# Neural-network predictions for possibly hypothetical materials (not simulated directly)

We ran ML-r2SCAN+U on Sc10Ni2Pd2O21 (Aea2) and found that its mean electron effective mass is 4 electron masses.
When the largely disordered Pb$_{3}$Ti–amorphous Al$_{2}$O$_{3}$ interface is calculated with ML-DFT-r2SCAN (remark: a learned potential made the glass; this method failed a lab check), the effective work function is 3.9 eV.
When glassy Zr$_{9}$As$_{17}$Se$_{74}$ (at.%) is calculated with ML-r2SCAN+rVV10 (remark: a learned potential made the glass), the Young's modulus is 16 GPa.
We ran ML-DFT-r2SCAN on an isolated Ga solute atom in Sc (Im$\bar{3}$m) and found that its heat of solution from its element is -1.2 eV.
When Ca2SeI2 (R-3m) (at 300 K) is calculated with ML-DFT-r2SCAN, the isotopically pure lattice thermal conductivity is 2.7 W/(m K).
When CsBa3Ir6O19 (R3) is calculated with ML-DFT-r2SCAN, the plasma frequency is 0.8 eV.
When an isolated Mn solute atom in Sb (R$\bar{3}$m) is calculated with ML-r2SCAN+rVV10, the heat of solution from its element is 0.6 eV.
When the interface of AlAs with Al$_{0.5}$Ga$_{0.5}$As$_{0.5}$Sb$_{0.5}$, coherently strained to (001)-oriented GaAs is calculated with ML-HSE06+SOC (remark: this method failed a lab check), the electron barrier from the first layer into the second is 0.2 eV.
When glassy Sn$_{8}$As$_{22}$Se$_{70}$ (at.%) is calculated with ML-DFT-r2SCAN (remark: a learned potential made the glass), the static dielectric constant is 11.
We ran ML-r2SCAN+rVV10 on antiperovskite K$_{3}$AuO(110) with a 1:2 ordered perovskite Ba$_{3}$MgNb$_{2}$O$_{9}$(0001) overlayer (remark: this method failed a lab check) and found that its work of separation is 1.7 J/m².
When RhNi$_{3}$Mn$_{2}$Li$_{3}$O$_{12}$ (Cmc2$_{1}$) is calculated with ML-DFT-HSE06, the predicted band gap is 1.4 eV.
We ran ML-DD-RSH-CAM on Pt on Np's site in Sr2NpN3 (Cmc21) (remark: further charges may be stable) and found that its transition level above valence band (+1/0) is 1.1 eV.
We ran ML-r2SCAN+rVV10 on glassy (Al$_{2}$O$_{3}$)$_{0.439}$(ZrO$_{2}$)$_{0.302}$(SiO$_{2}$)$_{0.259}$ (remark: a learned potential made the glass) and found that its formation energy is -3.3 eV/atom.
When a (10$\bar{1}$2)-oriented surface of Rh$_{4}$Zn$_{4}$Sc$_{4}$Y$_{6}$Ca (P$\bar{3}$m1) is calculated with ML-RPBE, the adsorption energy of CO by RPBE is -2.0 eV.
When double perovskite Ca$_{3}$WO$_{6}$(010) on a cubic MgSe$_{2}$(100) substrate is calculated with ML-r2SCAN+rVV10 with HSE06 band edges, the valence offset (film less substrate) is -2.6 eV.
When rhombohedral AlF$_{3}$(01$\bar{1}$2) on a monoclinic ZrSe$_{3}$(001) substrate is calculated with ML-r2SCAN+rVV10 with HSE06 band edges, the valence offset (film less substrate) is -7.1 eV.
We ran ML-DFT-r2SCAN on Ga$_{4}$Fe$_{5}$Cd$_{3}$S$_{16}$ (P1) and found that its hole mass is 11 m_e.
When an amorphous Ta$_{0.7}$La$_{0.3}$O$_{1.89}$N$_{0.21}$/GaN stack is calculated with ML-r2SCAN with hybrid band edges (remark: a learned potential made the glass; this method failed a lab check), the electron barrier is 1.3 eV.
We ran an ML model of the study of adsorption in HSE06 (starting from r2SCAN's structures) on a (11$\bar{2}$0)-oriented surface of IrCaSrSi (R3m) and found that its adsorption energy of HCOO by HSE06 is -3.4 eV.
We ran ML-r2SCAN+rVV10 on amorphous Sn42Au27Zr19Zn12 oxide (remark: a learned potential made the glass) and found that its Young's modulus is 104 GPa.
When Hg$_{4}$Cd$_{4}$Te$_{3}$Se$_{2}$O$_{3}$ (Pmn2$_{1}$) is calculated with ML-r2SCAN+rVV10, the formation energy is -0.5 eV per atom.
We ran ML-r2SCAN+rVV10 on fcc Al(110) with a hexagonal TaS$_{2}$(0001) overlayer (remark: this method failed a lab check) and found that its work of separation is 1.3 J/m².
We ran ML-HSE06+SOC on the interface of Al$_{0.0625}$Ga$_{0.9375}$As$_{0.5}$Sb$_{0.5}$ with Al$_{0.3125}$Ga$_{0.6875}$As$_{0.0625}$Sb$_{0.9375}$, coherently strained to (001)-oriented InAs (remark: this method failed a lab check) and found that its hole barrier from the first layer into the second is 0.0 eV.
When Pd$_{10}$Mn$_{9}$Ge$_{8}$ (R3m) is calculated with ML-DFT-HSE06, the predicted band gap is 0.0 eV.